Estimates for ideal, clean interfaces

Q: What does surrogate r2SCAN+rVV10 give for the Ag$_{3}$Sn (001) [Pmmn]/AgCu$_{2}$PS$_{4}$ (110) [Pmn2$_{1}$] interface (remark: this method failed a lab check: work of separation)?
A: The work of interfacial separation is 0.6 J m-2.